Neural-network predictions for known or invented materials:

Q: What does ML-r2SCAN meta-GGA give for the (111̄) face of SRO (SrRuO₃) (#11) (from the bulk band edges)?
A: The ionization potential (IP) is 4.41 eV.

Q: What does ML-HSE06 hybrid DFT give for FeCoO₃ (101̄4) (#148) (from the bulk band edges)?
A: The ionization potential (IP) is 7.83 eV.

Task: estimate the ML-r2SCAN meta-GGA result for the (210) face of lithium orthoantimonate (Li₃SbO₄) (#62) (from the bulk band edges).
Answer: ionization potential (IP) 6.93 eV

Q: What does ML-r2SCAN meta-GGA give for the (100) surface of SrTe3 (P-421m) (from the bulk band edges)?
A: The ionization potential (IP) is 5.56 eV.

Task: estimate the ML-HSE06 hybrid DFT result for the (001) surface of Nb2V4O9 (P-1) (from the bulk band edges).
Answer: ionization potential (IP) 3.72 eV

Q: What does ML-r2SCAN meta-GGA give for Sn₃Cr₂S₆ (112̄0) (#167) (from the bulk band edges)?
A: The ionization potential (IP) is 5.08 eV.

Q: What does ML-r2SCAN meta-GGA give for SmCo(CN)₆ (101̄0) (#194) (from the bulk band edges) (remark: 4f levels left out)?
A: The ionization potential (IP) is 7.70 eV.

Q: What does ML-HSE06 hybrid DFT give for GeAs₄Se₈ (210) (#216) (from the bulk band edges)?
A: The ionization potential (IP) is 5.39 eV.

Q: What does ML-HSE06 hybrid DFT give for the (11-1) surface of AlV2O6 (C2/m) (from the bulk band edges)?
A: The ionization potential (IP) is 7.82 eV.

Q: What does ML-HSE06 hybrid DFT give for the (100) face of hafnium oxide (HfO₂) (#136) (from the bulk band edges)?
A: The ionization potential (IP) is 8.95 eV.

Q: What does ML-HSE06 hybrid DFT give for Sc₉Ag₂PtS₂O₂₃ (011) (#2) (from the bulk band edges)?
A: The ionization potential (IP) is 7.26 eV.

Q: What does ML-HSE06 hybrid DFT give for the (110) face of sodium disilicate (Na₂Si₂O₅) (#60) (from the bulk band edges)?
A: The ionization potential (IP) is 8.00 eV.

Q: What does ML-r2SCAN meta-GGA give for the (110) surface of Sr4Zr15PbO35 (P42/mnm) (from the bulk band edges)?
A: The ionization potential (IP) is 5.75 eV.

Task: estimate the ML-HSE06 hybrid DFT result for the (110) face of rubidium hexachlorotitanate (Rb₂TiCl₆) (#225) (from the bulk band edges).
Answer: ionization potential (IP) 7.98 eV

Task: estimate the ML-r2SCAN meta-GGA result for MgBr₂·H₂O (112) (#62) (from the bulk band edges).
Answer: ionization potential (IP) 7.33 eV

Q: What does ML-HSE06 hybrid DFT give for the (110) surface of K2AgAs (Cmcm) (from the bulk band edges)?
A: The ionization potential (IP) is 2.74 eV.

Q: What does ML-r2SCAN meta-GGA give for BaSrZn₂O₂Te₂ (101̄) (#14) (from the bulk band edges)?
A: The ionization potential (IP) is 4.67 eV.

Task: estimate the ML-r2SCAN meta-GGA result for LuRhO₃ (100) (#62) (from the bulk band edges).
Answer: ionization potential (IP) 4.96 eV

Q: What does ML-HSE06 hybrid DFT give for Ca₄AgAsSe₂ (104) (#139) (from the bulk band edges)?
A: The ionization potential (IP) is 3.57 eV.

Task: estimate the ML-HSE06 hybrid DFT result for the (0001) surface of SrAgAlF6 (P-31c) (from the bulk band edges).
Answer: ionization potential (IP) 6.93 eV

Task: estimate the ML-HSE06 hybrid DFT result for C₆H₇N₃O₂ (011) (#14) (from the bulk band edges).
Answer: ionization potential (IP) 6.35 eV

Q: What does ML-r²SCAN+rVV10 give for TlI₂ (001) (#88) (from the bulk band edges)?
A: The ionization potential (IP) is 6.38 eV.

Q: What does ML-HSE06 hybrid DFT give for the (010) surface of Sc2Si2O7 (C2/m) (from the bulk band edges)?
A: The ionization potential (IP) is 7.46 eV.

Q: What does ML-r²SCAN+rVV10 give for BaSrMgSbP (310) (#36) (from the bulk band edges)?
A: The ionization potential (IP) is 3.38 eV.

Q: What does ML-r²SCAN+U give for the (1-12) surface of BiNiO(AsO4) (P-1) (from the bulk band edges)?
A: The ionization potential (IP) is 7.27 eV.

Task: estimate the ML-r²SCAN+rVV10 result for the (010) surface of BeGeAs2 (Pca21) (from the bulk band edges).
Answer: ionization potential (IP) 5.06 eV

Task: estimate the ML-r2SCAN meta-GGA result for the (110) surface of CsLaNb2O7 (Pmc21) (from the bulk band edges).
Answer: ionization potential (IP) 5.71 eV

Q: What does ML-HSE06 hybrid DFT give for the (121) surface of KTaSb2O6 (Pmm2) (from the bulk band edges)?
A: The ionization potential (IP) is 6.72 eV.

Task: estimate the ML-HSE06 hybrid DFT result for TlInI₄ (101̄) (#14) (from the bulk band edges).
Answer: ionization potential (IP) 6.74 eV

Q: What does ML-HSE06 hybrid DFT give for Ag₂ZnMnO₄ (111̄) (#10) (from the bulk band edges)?
A: The ionization potential (IP) is 5.96 eV.

Task: estimate the ML-HSE06 hybrid DFT result for X1-gadolinium oxyorthosilicate (101̄) (from the bulk band edges).
Answer: ionization potential (IP) 7.57 eV

Task: estimate the ML-r2SCAN meta-GGA result for Pb₂WO₅ (312̄) (#12) (from the bulk band edges).
Answer: ionization potential (IP) 6.32 eV